Machine-learning estimates for possibly hypothetical materials (not first-principles results):

Zr3O2 (Imm2); ML-r²SCAN; intrinsic resistivity at 300 K: 62 μΩ cm
Ga₁₅V₄Sm₂B₃ (Cmcm); ML-r²SCAN; intrinsic resistivity at 300 K: 59 μΩ cm